Machine-learning estimates for real and hypothetical materials

ML-r2SCAN+rVV10 run on amorphous Hf45La35B18Si2 oxide (remark: a learned potential made the glass) finished: Young's modulus = 100 GPa
ML-r2SCAN+rVV10 run on non-crystalline S28Se47Si25 (remark: a learned potential made the glass) finished: Young's modulus = 11.2 GPa
ML-r2SCAN+rVV10 run on non-crystalline Te0.79Ba0.21O1.79 (remark: a learned potential made the glass) finished: Young's modulus = 36.4 GPa
ML-r2SCAN+rVV10 run on non-crystalline Hf22In14Te64 (remark: a learned potential made the glass) finished: Young's modulus = 30.7 GPa
ML-r2SCAN+rVV10 run on non-crystalline Al0.82Ga0.18OxNy (N/(N+O) = 0.5) (remark: a learned potential made the glass) finished: Young's modulus = 188 GPa
ML-r2SCAN+rVV10 run on non-crystalline Si0.76Al0.19Y0.05O1.88 (remark: a learned potential made the glass) finished: Young's modulus = 73 GPa
ML-r2SCAN+rVV10 run on a-Mn71Nb29 (density 2.718 g/cm³) (remark: a learned potential made the glass) finished: Young's modulus = 161 GPa
ML-r2SCAN+rVV10 run on amorphous Si56Y31Sb13 oxide (remark: a learned potential made the glass) finished: Young's modulus = 81 GPa